## amorphous Si–B–C–H (28 at.% Si, 24 at.% B, 30 at.% C and 18 at.% H, mass density 1.775 g cm⁻³)
ML-r2SCAN+rVV10 results
remark: a learned potential made the glass
formation energy per atom: 0.26 eV/atom

## amorphous Co0.31Fe0.16B0.53
ML-r²SCAN results
remark: a learned potential made the glass
formation energy per atom: -0.02 eV/atom